ML-r²SCAN predicts that Rh2P on Si(110), with In segregated at the interface has an interfacial energy γ of 0.3 J/m².
ML-r²SCAN predicts that the orthorhombic Ba(010) surface (space group Fmmm) has a vacuum work function of 2.3 eV.